Estimated by a model fitted to DFT

With surrogate r²SCAN+rVV10, we obtain for C2/c Cu₆Sn₅(100) on top of P-6m2 LiPd(0001) a separation work of 2.34 J/m^2.
With surrogate r²SCAN+rVV10, we obtain for P-6m2 LiPd(0001) on top of P6₂22 NbSi₂(0001) a separation work of 3.67 J/m^2.